Predictions of a model fitted to DFT for materials that may not exist (not simulated directly)

ML-HSE06 + SOC run on ZnSe–Hg0.4375Zn0.5625S heterointerface on MgSe(001) (remark: this method failed a lab check) finished: valence band discontinuity ΔE_v (positive if higher in ZnSe) = 0.2 eV
ML-HSE06 + SOC run on In0.4375Ga0.5625As0.9375Sb0.0625/GaAs0.5625Sb0.4375 on GaAs(001) (remark: this method failed a lab check) finished: valence band discontinuity ΔE_v (positive if higher in In0.4375Ga0.5625As0.9375Sb0.0625) = -0.3 eV
ML-HSE06 + SOC run on ZnS0.1875Te0.8125–AlAs0.75Sb0.25 heterointerface on GaSb(110) (remark: this method failed a lab check) finished: valence band discontinuity ΔE_v (positive if higher in ZnS0.1875Te0.8125) = -0.2 eV
ML-HSE06 + SOC run on Al0.125Ga0.875As0.5Sb0.5–InAs0.125P0.5Sb0.375 heterointerface on GaAs(110) (remark: this method failed a lab check) finished: valence band discontinuity ΔE_v (positive if higher in Al0.125Ga0.875As0.5Sb0.5) = -0.1 eV
ML-HSE06 + SOC run on Cd0.9375Mg0.0625S–InAs0.1875P0.8125 heterointerface on InP(001) (remark: this method failed a lab check) finished: valence band discontinuity ΔE_v (positive if higher in Cd0.9375Mg0.0625S) = -1.1 eV
ML-HSE06 + SOC run on GaAs0.625P0.125Sb0.25–Hg0.3125Zn0.6875S0.6875Se0.3125 heterointerface on GaAs(001) (remark: this method failed a lab check) finished: valence band discontinuity ΔE_v (positive if higher in GaAs0.625P0.125Sb0.25) = 1.2 eV
ML-HSE06 + SOC run on In0.3125Ga0.6875As–In0.75Al0.25As heterointerface on In0.625Ga0.375As(001) (remark: this method failed a lab check) finished: valence band discontinuity ΔE_v (positive if higher in In0.3125Ga0.6875As) = 0.2 eV
ML-HSE06 + SOC run on Zn0.5Mg0.5Se0.5Te0.5–MgS heterointerface on GaAs(001) (remark: this method failed a lab check) finished: valence band discontinuity ΔE_v (positive if higher in Zn0.5Mg0.5Se0.5Te0.5) = 2.1 eV
ML-HSE06 + SOC run on Hg0.6875Mg0.3125S–Hg0.6875Zn0.3125S heterointerface on ZnSe(001) (remark: this method failed a lab check) finished: valence band discontinuity ΔE_v (positive if higher in Hg0.6875Mg0.3125S) = -0.2 eV
ML-HSE06 + SOC run on Ge/Si0.15625Ge0.84375 on Ge(110) (remark: this method failed a lab check) finished: valence band discontinuity ΔE_v (positive if higher in Ge) = 0.1 eV
ML-HSE06 + SOC run on In0.9375Ga0.0625P–GaAs0.75Sb0.25 heterointerface on Ge(110) (remark: this method failed a lab check) finished: valence band discontinuity ΔE_v (positive if higher in In0.9375Ga0.0625P) = -0.6 eV
ML-HSE06 + SOC run on GaAs–GaAs0.8125P0.1875 heterointerface on GaSb(001) (remark: this method failed a lab check) finished: valence band discontinuity ΔE_v (positive if higher in GaAs) = 0.0 eV
ML-HSE06 + SOC run on Zn0.25Mg0.75S0.625Te0.375–Zn0.6875Cd0.3125S0.25Te0.75 heterointerface on Zn0.4375Cd0.5625Se(110) (remark: this method failed a lab check) finished: valence band discontinuity ΔE_v (positive if higher in Zn0.25Mg0.75S0.625Te0.375) = -0.8 eV
ML-HSE06 + SOC run on Mg0.125Cd0.0625Zn0.8125O–Mg0.375Zn0.625O heterointerface on ZnO(0001) (remark: this method failed a lab check) finished: valence band discontinuity ΔE_v (positive if higher in Mg0.125Cd0.0625Zn0.8125O) = 0.3 eV
ML-HSE06 + SOC run on In0.125Ga0.875As/In0.375Al0.625As on AlP(001) (remark: this method failed a lab check) finished: valence band discontinuity ΔE_v (positive if higher in In0.125Ga0.875As) = 0.3 eV
ML-HSE06 + SOC run on Al0.6875Ga0.3125As0.6875P0.3125–GaAs heterointerface on GaAs(001) (remark: this method failed a lab check) finished: valence band discontinuity ΔE_v (positive if higher in Al0.6875Ga0.3125As0.6875P0.3125) = -0.5 eV
ML-HSE06 + SOC run on In0.25Al0.75Sb–InAs0.75P0.25 heterointerface on In0.125Al0.875Sb(001) (remark: this method failed a lab check) finished: valence band discontinuity ΔE_v (positive if higher in In0.25Al0.75Sb) = 0.2 eV
ML-HSE06 + SOC run on GaAs0.125P0.875–Al0.4375Ga0.5625As0.4375P0.5625 heterointerface on GaP(001) (remark: this method failed a lab check) finished: valence band discontinuity ΔE_v (positive if higher in GaAs0.125P0.875) = 0.0 eV
ML-HSE06 + SOC run on Al0.6875Ga0.3125As/Si0.125Ge0.875 on Si0.625Ge0.375(001) (remark: this method failed a lab check) finished: valence band discontinuity ΔE_v (positive if higher in Al0.6875Ga0.3125As) = -0.9 eV
ML-HSE06 + SOC run on Al0.75Ga0.25N–In0.0625Al0.1875Ga0.75N heterointerface on Al0.25Ga0.75N(0001) (remark: this method failed a lab check) finished: valence band discontinuity ΔE_v (positive if higher in Al0.75Ga0.25N) = -0.4 eV
ML-HSE06 + SOC run on Al0.6875Ga0.3125P–Zn0.6875Mg0.3125Se heterointerface on GaAs(001) (remark: this method failed a lab check) finished: valence band discontinuity ΔE_v (positive if higher in Al0.6875Ga0.3125P) = 0.5 eV
ML-HSE06 + SOC run on Al0.3125Ga0.6875As0.5625P0.4375–GaAs0.625P0.375 heterointerface on AlP0.9375Sb0.0625(001) (remark: this method failed a lab check) finished: valence band discontinuity ΔE_v (positive if higher in Al0.3125Ga0.6875As0.5625P0.4375) = -0.2 eV
ML-HSE06 + SOC run on Al0.1875Ga0.8125N–In0.125Ga0.875N heterointerface on AlN(10−10) (remark: this method failed a lab check) finished: valence band discontinuity ΔE_v (positive if higher in Al0.1875Ga0.8125N) = -0.4 eV
ML-HSE06 + SOC run on Si0.15625Ge0.84375–Si0.46875Ge0.53125 heterointerface on Sn0.90625Ge0.09375(001) (remark: this method failed a lab check) finished: valence band discontinuity ΔE_v (positive if higher in Si0.15625Ge0.84375) = 0.1 eV
ML-HSE06 + SOC run on GaAs0.8125P0.1875–Al0.5Ga0.5As heterointerface on GaAs(001) (remark: this method failed a lab check) finished: valence band discontinuity ΔE_v (positive if higher in GaAs0.8125P0.1875) = 0.2 eV
ML-HSE06 + SOC run on In0.75Al0.25As0.125P0.875/Al0.125Ga0.875As0.625Sb0.375 on InP(001) (remark: this method failed a lab check) finished: valence band discontinuity ΔE_v (positive if higher in In0.75Al0.25As0.125P0.875) = -0.7 eV
ML-HSE06 + SOC run on Hg0.5625Cd0.4375S0.75Se0.25–InAs0.25P0.75 heterointerface on InP(001) (remark: this method failed a lab check) finished: valence band discontinuity ΔE_v (positive if higher in Hg0.5625Cd0.4375S0.75Se0.25) = -0.4 eV
ML-HSE06 + SOC run on Ge0.875Sn0.125–Si0.375Ge0.59375Sn0.03125 heterointerface on Si0.78125Ge0.21875(001) (remark: this method failed a lab check) finished: valence band discontinuity ΔE_v (positive if higher in Ge0.875Sn0.125) = 0.6 eV
ML-HSE06 + SOC run on InP/In0.3125Al0.6875As on GaSb(001) (remark: this method failed a lab check) finished: valence band discontinuity ΔE_v (positive if higher in InP) = -0.1 eV
ML-HSE06 + SOC run on Zn0.25Cd0.75Se/In0.5Al0.25Ga0.25As on InP(001) (remark: this method failed a lab check) finished: valence band discontinuity ΔE_v (positive if higher in Zn0.25Cd0.75Se) = -0.7 eV
ML-HSE06 + SOC run on GaAs–Si heterointerface on GaAs(001) (remark: this method failed a lab check) finished: valence band discontinuity ΔE_v (positive if higher in GaAs) = 0.1 eV
ML-HSE06 + SOC run on Al0.75Ga0.25As0.8125P0.1875–In0.3125Al0.6875P heterointerface on In0.0625Al0.9375As0.5P0.5(001) (remark: this method failed a lab check) finished: valence band discontinuity ΔE_v (positive if higher in Al0.75Ga0.25As0.8125P0.1875) = 0.4 eV